| Crystal | Symmetry | Case | Functional | Remark | Donor level (+1/0) above E_v [eV] |
|---|---|---|---|---|---|
| CaYCuTeSe2 | Cmcm | Cr substituting for Cu | ML-HSE06 | further charges may be stable | 0.3 |
| CaZrO3 | Pnma | Co substituting for Zr | ML-HSE06 | further charges may be stable | 0.9 |
| Nd2As4O9 | P-1 | As-on-Nd antisite defect | ML-HSE06 | further charges may be stable; 4f levels left out | 1.2 |
| GaPSe2S2 | P-42c | missing S atom | ML-HSE06 | further charges may be stable | 0.4 |
| SrTiSiO5 | C2/c | H interstitial | ML-r²SCAN with HSE06 band edges | further charges may be stable | 3.9 |
| Ho2Ge2O7 | P41212 | Al on Ge's site | ML-DD-RSH-CAM | further charges may be stable; 4f levels left out | 1.8 |
| VO(PO4) | P4/n | Mo on V's site | ML-HSE06 | further charges may be stable | 2.0 |
| AgMgNbO4 | Pnma | Nb vacancy | ML-r²SCAN with HSE06 band edges | further charges may be stable | 0.6 |
| BaSrCa2O2Se2 | P3m1 | missing O atom | ML-DD-RSH-CAM | further charges may be stable | 3.4 |
| BN | P6_3/mmc | Mg substituting for B | ML-r2SCAN | further charges may be stable | 0.9 |
| HgS | P3221 | N on S's site | ML-r²SCAN+rVV10 with HSE06 band edges | further charges may be stable | 0.7 |
| Ga2SeS2 | Cc | Ga interstitial | ML-r²SCAN+rVV10 with HSE06 band edges | further charges may be stable | 2.3 |